{"compound": "CsNa7AcBi7Te16", "space_group": "P-3m1", "method": "ML-HSE06 hybrid DFT", "predicted direct gap E_g,dir with spin-orbit coupling included [eV]": 0.79}
{"compound": "LaYSn2Bi2O12", "space_group": "Amm2", "method": "ML-r2SCAN + SOC", "conduction-band spin-splitting constant α [eV Å]": 0.0702}
{"compound": "Cd4BeS5", "space_group": "I-4", "system": "at 300 K", "method": "ML-r2SCAN meta-GGA", "anharmonic linewidth/frequency (heat-capacity-weighted, %)": 1.62}
{"compound": "BaMn2BiAs", "space_group": "I4/mmm", "method": "ML-r2SCAN+rVV10 and HSE06", "sub-bandgap reflectance": 0.311}
{"compound": "GdNbO4 (010) (C2/c) with a SrGeO3 (10-1) (C2/c) overlayer", "method": "ML-r2SCAN+rVV10", "interface dipole Δ [eV]": -0.49}
{"compound": "Ta3H2", "space_group": "P4/mbm", "method": "ML-r2SCAN+rVV10", "mean atomic volume [Å³ per atom]": 11.6}
{"compound": "KTlUO4", "space_group": "I4mm", "method": "ML-r2SCAN meta-GGA", "density-of-states mass m_d* for holes [mₑ]": 4.0}
{"compound": "brownmillerite Sr2MnAlO5", "system": "T/K = 300", "method": "ML-r2SCAN+U", "polycrystalline lattice thermal conductivity (100 nm grain size) [W/(m·K)]": 2.56}
{"compound": "MgTiF6", "space_group": "P-1", "method": "ML-PBEsol+U", "ω_LO,max [cm⁻¹]": 741}
{"compound": "Y3Ag3HfS8", "space_group": "R-3m", "method": "ML-r2SCAN shifted to the HSE06 gap + SOC", "589 nm birefringence": 0.129}
{"compound": "LaMg3", "space_group": "R-3m", "method": "ML-r2SCAN meta-GGA", "Im ε_inter at ħω = 1.25 eV": 32.5}
{"compound": "Cd3InBSe6", "space_group": "Pmma", "method": "ML-r2SCAN+rVV10 and r2SCAN", "hole polaron coupling constant (Froehlich alpha)": 1.52}